Estimated by a model fitted to DFT

Compound, Case, Theory, Binding energy (positive if they attract) (Sn_Si(0) + F_i(-1) → Sn_Si–F_i(-1)) [eV]
4H-SiC, nearest-neighbor Sn_{Si}–F_{i} pair, ML-predicted DFT-HSE06, 0.19